Within ML-r2SCAN+rVV10, melt-quenched amorphous aluminum zirconium lanthanum oxide (Al0.7Zr0.16La0.14O1.58) (remark: a learned potential made the glass) is found to have a formation energy of -3.39 eV/atom.
the Mn3Co4Ge (110) surface (space group P4/mmm) was studied in ML-DFT-r2SCAN, where its adsorption energy of NH3 by r2SCAN equals -1.02 eV.
Al(001) on SiO2(101) (α-cristobalite structure) was studied in ML-r2SCAN+rVV10 (remark: this method failed a lab check), where its work of separation equals 0.19 J/m².
PtS2(0001) (P-3m1) on BaTe3(100) (P-421m) was studied in ML-r2SCAN+rVV10 (remark: this method failed a lab check), where its work of separation equals 0.23 J/m².
Within ML-DFT-r2SCAN, Hf36MoSi18P17 (space group P-3m1) is found to have a shear modulus of 87 GPa.
Pb3Se2S (space group Pmmn) was studied in ML-r2SCAN+rVV10, where its formation energy equals -0.65 eV/atom.
diamond(100) covered by Ta3Sb was studied in ML-DFT-r2SCAN, where its interface energy equals 3.85 J/m².
the Ag2Ru8In (100) surface (space group C2/m) was studied in ML-BEEF-vdW, on RPBE's structures, where its adsorption energy of COOH by BEEF-vdW equals -0.19 eV.
BaGa2(P2O7)2 (space group Pmm2) (temperature: 300) was studied in ML-DFT-r2SCAN, where its mean lattice thermal conductivity with one isotope of each element at 300 K by the Boltzmann equation in r2SCAN equals 2.63 W/(m K).
A neutral Si vacancy defect (VSi) in Al2SiO5 (space group P21/c) (Si-rich) was studied in ML-DFT-r2SCAN, where its formation energy equals 14.21 eV.
the junction between BaTiO3 and PbTiO3, coherently strained to (001)-oriented KTa0.75Nb0.25O3 was studied in an ML model of a dielectric-dependent hybrid + SOC (remark: this method failed a lab check), where its electron barrier from the first layer into the second equals 0.10 eV.
BeSe(110) (F-43m) with an InAs(110) (F-43m) overlayer was studied in ML-r2SCAN+rVV10 with HSE06 band edges, where its valence offset (film less substrate) equals 1.06 eV.
Within ML-r2SCAN+rVV10 with HSE06 band edges, Hg vacancy in Mg2HgTe3 (space group P31) (remark: further charges may be stable) is found to have a transition level above valence band (0/-1) of 0.66 eV.
bilayer W3Se2 was studied in ML-r2SCAN+rVV10 (remark: this method failed a lab check), where its work of separation equals 0.448 J/m².
CuTi2Te4 (space group Fd-3m) was studied in ML-DFT-r2SCAN, where its bulk modulus equals 62 GPa.
LiPb2IO6 (space group C2/m) was studied in ML-DFT-HSE06, where its predicted band gap equals 4.10 eV.
the 1L-MoTe2/a-Al0.9Ti0.1O1.55 interface was studied in ML-r2SCAN with hybrid band edges (remark: a learned potential made the glass; this method failed a lab check), where its electron barrier equals 1.20 eV.
Within ML-r2SCAN+rVV10 with HSE06 band edges, the 1L-ZrNCl/Nb(110) interface (remark: this method failed a lab check) is found to have an electron barrier of -0.15 eV.
Within ML-DFT-r2SCAN, GaAs(110) covered by Co is found to have an interface energy of 1.92 J/m².
Within ML-r2SCAN+rVV10, monolayer WSSe (S side down) on Zn(0001) is found to have a unrelaxed work of separation of 0.45 J/m².
the BeSiB2N4 (100) surface (space group I-4) was studied in ML-DFT-r2SCAN, where its surface energy equals 3.34 J/m2.
Interstitial Ta (Ta_i) in Al7Ta3O18 (space group P1) (in the growth that favours it most) was studied in ML-r2SCAN with HSE06 band edges (remark: further charges may be stable), where its formation energy with Fermi level in mid gap equals -1.08 eV.
YIr on GaP(110) was studied in ML-DFT-r2SCAN, where its interface energy equals -0.22 J/m².
melt-quenched amorphous S-Ge-Si (38 at.% Ge and 17 at.% Si, balance S) was studied in ML-r2SCAN+D3 (remark: a learned potential made the glass), where its predicted gap without tail states equals 1.64 eV.
ordered In0.875Al0.125Sb (space group F-43m) was studied in ML-r2SCAN+rVV10, where its mean linear thermal expansion at 300 K equals 5.3 ppm/K.
Ag16Zn8WSi7O32 (space group P1) was studied in ML-DFT-r2SCAN, where its bulk modulus equals 94 GPa.
Within ML-DFT-r2SCAN, Sb3Tl on amorphous Al2O3 (remark: a learned potential made the glass; this method failed a lab check) is found to have an effective work function of 4.21 eV.
Within ML-r2SCAN with HSE06's shift, melt-quenched amorphous hafnium strontium zirconium oxide (Hf0.48Sr0.46Zr0.06O1.54) (remark: a learned potential made the glass; this method failed a lab check) is found to have a predicted Tauc gap of 5.33 eV.
Cl on Se's site in Rh2Ge3Se3 (space group R-3) was studied in ML-DFT-HSE06 (remark: further charges may be stable), where its transition level above valence band (0/-1) equals 0.84 eV.
Sc2Ni3Tb4 (space group Cmce) was studied in ML-DFT-r2SCAN, where its formation energy equals -0.27 eV/atom.
Within ML-HSE06 + SOC, Si0.84375Ge0.15625/Zn0.3125Cd0.625Mg0.0625S on Si(001) (remark: this method failed a lab check) is found to have a hole barrier from the first layer into the second of 1.26 eV.
Interstitial Cu (Cu_i) in BaCuO2 (barium cuprate) (space group Cmcm) (in the growth that favours it most) was studied in ML-r2SCAN with HSE06 band edges (remark: further charges may be stable), where its formation energy with Fermi level in mid gap equals 1.87 eV.